Surrogate-model predictions

| crystal | functional | remark | work of separation [J/m²] |
|---|---|---|---|
| film of PtGe(001) on Lu$_{2}$Si$_{2}$O$_{7}$(110) | ML-predicted r2SCAN+rVV10 | this method failed a lab check: work of separation | 0.79 |
| I4/mmm WSi2(110) on Fd-3m YPt2(111) | ML-predicted r2SCAN+rVV10 | - | 3.86 |